Estimates, from a fitted model

# ML-estimated average atomic volume [Å³]; ML-estimated linear thermal expansion coefficient [ppm/K]; ML-estimated ΔH_f [eV/atom]; ML-estimated room-temperature thermal conductivity [W m⁻¹ K⁻¹]
P63 La3LiSn0.4Mn0.6Se7: 25, 12.6, -1.8, 0.87
triclinic C8I2Ta5Cs2 (P-1, triclinic): 18.4, 12.5, -0.41, 11.5
Cs3GaH6: 22, 30.6, -0.30, 1.16
Li5Sm4Si4O16F: 11.5, 11.5, -3.3, 2.04
CMnNNa4Se: 19.4, 23.5, -0.50, 2.11
HgH12C2N6Cl4: 12.0, 29.8, -0.27, 0.90
K0.96Rb0.04ICl2: 33, 46.5, -1.2, 0.61
P2Fe3: 11.7, 12.9, -0.47, 5.3
Na4Ti2H2O5F8: 12.3, 23.6, -2.6, 1.96
BaPd2Ge2: 22, 14.7, -0.73, 13.0
cubic K2RbWF6 (Fm-3m, cubic): 18.3, 24.6, -2.8, 1.25
B10Co29Sc3Si4: 10.3, 10.9, -0.42, 8.0
KBHZr2F3: 14.3, 17.4, -2.4, 8.9
Mg3H14Se3N2O16: 9.9, 23.7, -1.3, 1.21
V8H6NOF: 8.7, 11.9, -0.76, 18.2
CeGe2Al2: 22, 12.4, -0.53, 22.1
Ag3GaP2O8: 12.7, 12.3, -1.8, 1.00
Rb5NiSTe2: 39, 28.2, -1.0, 0.73
Rb2Sn3As2O11: 15.1, 8.8, -1.9, 2.05
Mn9V6Sn5: 15.3, 15.7, -0.18, 6.0
monoclinic FeCrF (C2/m, monoclinic): 11.8, 15.4, -1.2, 5.1
CrSb3: 24, 13.1, -0.06, 5.4
KP2H5O6: 11.9, 32.0, -1.6, 2.11
Cu4AgSn2S7: 20, 9.0, -0.40, 1.39
YbCoSi: 16.4, 11.9, -0.67, 12.2
NaBaSc2P3O12: 13.2, 8.6, -3.2, 2.24
FeH6C6O2As4: 14.3, 22.2, -0.06, 2.59
ScH6P2Br3: 18.1, 25.9, -0.62, 2.01
Ag3Cl: 19.1, 25.6, -0.28, 29.8
Sc8Rh4Se: 19.2, 12.4, -0.9, 3.45
Cr6BCl12: 22, 22.0, -1.3, 1.08
K3Rh3As2: 25, 26.1, -0.45, 12.8